These calculated values have been blurred a little, so none is exact.

For diffusion of the Hf_{Al}-v_{Al} complex in alumina (Al₂O₃) (C2/m, θ-phase, q=-2), the diffusion barrier in the (1 0 0) plane (upper limit) expected from approximate r2SCAN meta-GGA is 2.6 eV.
The metastable ε(4+/3+) − Ev for the vacancy–O complex (v_{N}–O_{N}) in wurtzite aluminum nitride (remark: O_N–v_N(+4) may not be converged), according to approximate r2SCAN meta-GGA, is about 0.09 eV.
The short answer is that the approximate r2SCAN with HSE06 band edges n-SBH for the TiAl₂/c-BN (001) interface (remark: this method failed its lab check) is 2.70 eV.
Q: What is the approximate r2SCAN meta-GGA partitioning energy (bulk Si₀.₅Ge₀.₅ minus bulk Si) for the Si₀.₅Ge₀.₅/Si(001) heterojunction with P on an interfacial Ge or Si site (impurity sheet density 1.69×10¹⁴ cm⁻²) (remark: the alloy is an ordered stand-in)? A: about 0.14 eV.
